Estimates, from a fitted model

Table. ML-estimated cell parameter c [Å].
Ho3Mg0.3Ca0.2SiS7 (P6_3, no. 173), 6.11
LaBiTeO6 (P-31c, no. 163), 7.68
I4/mmm CeFe0.05Mn1.95Si2, 10.86
K2BaSiS4 (I-42m, no. 121), 8.75
EuAl3Cu (I4mm, no. 107), 10.93
K2TeC2 (I4/mmm, no. 139), 9.21
Cu0.2Sb2Te1.9O0.1Se (R-3m, no. 166), 36.18
RbPSBrO5 (P4/nmm, no. 129), 8.29
Fe0.29Co0.71Bi2O4 (P4_2/mbc, no. 135), 6.91
Ba4Tl2Zn2HgO10 (I4/mmm, no. 139), 17.87
Co3Bi2I2 (R-3m, no. 166), 19.91
P42/n Tl15Si2Ir5, 6.45
Na1.14Mg1.83Al4.74Si1.18Ge0.05O12 (P6_3/m, no. 176), 10.33
P63mc NaTaMn4O7, 9.49
Ba5MgSe (P4/mmm, no. 123), 14.30
Sr3Co1.3Ir0.7O6 (R-3c, no. 167), 11.38
V2Ge0.17As0.83C (P6_3/mmc, no. 194), 12.56
Gd0.3Tb0.7Ni0.72Bi1.91 (P4/nmm, no. 129), 9.63
P4/nmm DyClS, 9.94
La4Cu6Cr9O36 (R3c, no. 161), 10.87
Hf0.8Ta0.2B2 (P6/mmm, no. 191), 4.880
Cs2F6NaPd (R-3m, no. 166), 11.84
K3MoO2Cl5 (I4_1/a, no. 88), 11.20
P63 La3MoBO9, 6.51
Fe2F (P6_3/mmc, no. 194), 5.45
Rb1.44Mn0.81Ti7.19O16 (I4/m, no. 87), 7.65
ErNiFe4Ge2 (R-3m, no. 166), 10.32
Ce0.94Bi0.06Co1.91As2 (I4/mmm, no. 139), 11.02
C2.96Sn0.04N4 (P6_3/m, no. 176), 6.84
K4Cu6Te5 (P-62c, no. 190), 8.81
I-4 ZnGa2IN3, 9.74
Al1.5Sb0.5O3 (R-3c, no. 167), 11.53